ML-r²SCAN+rVV10 with HSE06 band edges predicts that P-4m2 InGaP2(100) [zincblende (110)] on Pna21 BeSiN2(010) has a barrier height for holes going from InGaP₂ to BeSiN₂ of 2.21 eV.